Calculated results with some random noise added

We ran approximate DFT-HSE06 on La on Hf's site next to Ta on Hf's site in HfO2 (space group Pca21) (remark: some electrons of La_Hf–Ta_Hf(-4) may be the host's own; La_Hf–Ta_Hf(-4) may not be converged; some electrons of La_Hf–Ta_Hf(-5) may be the host's own; La_Hf–Ta_Hf(-5) may not be converged) and found that its transition level above valence band (-4/-5) is 5.8 eV.

We ran approximate DFT-HSE06 on In_Ga-v_Ga in wurtzite gallium nitride (remark: In_Ga–v_Ga can rearrange into a lower defect) and found that its transition level below conduction band (0/-1) is 1.6 eV.

When Se_Si-Se_Si in diamond cubic silicon is calculated with approximate DFT-HSE06, the transition level above valence band (+1/0) is 1.05 eV.

We ran approximate DFT-HSE06 on H_i-H_i in monoclinic zirconia and found that its binding energy (positive if they attract) (H_i(+1) + H_i(+1) → H_i–H_i(+2)) is -0.53 eV.

When Hf_Al-La_Al in α-alumina (space group R-3c, No. 167) is calculated with approximate DFT-HSE06, the transition level below conduction band (+1/0) is 0.94 eV.